Machine-learning estimates, not calculations

ZrO2 (zirconium oxide) in P42/nmc, tetragonal, interstitial Na (Na_i) diffusion, tetragonal, +1 charge state; ML-predicted r²SCAN; migration barrier 2.03 eV
MgO (magnesia), F interstitial complexed with a Sr substitutional on Mg; ML-HSE; complex binding energy (energy cost of separating the pair) for (Sr_Mg–F_i)^{+} from Sr_Mg^{0} + F_i^{+} 0.79 eV
SiO2 in P3221, Sc migration by the interstitial mechanism, α-quartz, charge +3; estimated r²SCAN; migration barrier 0.46 eV
HfO2 in Pca21, Lu on Hf's site next to W on Hf's site; surrogate HSE (remark: shallow levels aren't counted); ε(-/2-) − E_v 4.98 eV
Ge (germanium), interstitial Sb (Sb_i) diffusion, +2 charge state; surrogate r²SCAN; migration barrier 1.14 eV
3C-carborundum in F-43m, cubic, Nb substitutional on Si complexed with an Au substitutional on Si; ML-HSE; complex binding energy (energy cost of separating the pair) for neutral defects 1.95 eV
A-type lanthanum(III) oxide, F interstitial complexed with a Lu substitutional on La; surrogate HSE; complex binding energy (energy cost of separating the pair) for Fermi energy at the conduction band edge 0.07 eV
GaN (gallium(III) nitride), Ca substitutional on Ga complexed with a C substitutional on Ga; ML-predicted HSE; complex binding energy (energy cost of separating the pair) for (C_Ga–Ca_Ga)^{+} from C_Ga^{+} + Ca_Ga^{0} 1.52 eV
ordered Hf0.5Zr0.5O2 in Pc, monoclinic, interstitial Ca (Ca_i) diffusion, ordered ferroelectric, +2 charge state; estimated r²SCAN; migration barrier 2.11 eV
cuprite dicopper oxide, S substitutional on O complexed with a Br substitutional on O; ML-predicted HSE (remark: shallow levels aren't counted); ε(+/-) − E_v 1.21 eV
AlAs (aluminium arsenide), N interstitial complexed with a Cu substitutional on Al; estimated HSE (remark: shallow levels aren't counted); ε(-/2-) − E_v 1.46 eV
corundum (aluminium oxide), O vacancy complexed with an As substitutional on Al; ML-estimated HSE; complex binding energy (energy cost of separating the pair) for (As_Al–V_O)^{3-} from As_Al^{2-} + V_O^{-} 2.49 eV
β-trisilicon tetranitride, Sr substitutional on Si complexed with a C substitutional on Si; ML-estimated HSE; complex binding energy (energy cost of separating the pair) for (C_Si–Sr_Si)^{2+} from C_Si^{+} + Sr_Si^{+} 1.75 eV
bixbyite indium sesquioxide, Be interstitial complexed with a C substitutional on O; estimated HSE; complex binding energy (energy cost of separating the pair) for (C_O–Be_i)^{2+} from C_O^{2+} + Be_i^{2+} + 2 e⁻ 0.55 eV
zircon (ZrSiO4), Ti substitutional on Si complexed with a K substitutional on Zr; surrogate HSE (remark: shallow levels aren't counted); acceptor ionization energy (0/-) 0.8 eV
InGaZnO4 (indium gallium zinc oxide) in P2/m, monoclinic, Na substitutional on Ga complexed with a Be substitutional on Ga, chemically ordered alloy; surrogate HSE; complex binding energy (energy cost of separating the pair) for (Be_Ga–Na_Ga)^{-} from Be_Ga^{0} + Na_Ga^{-} 0.96 eV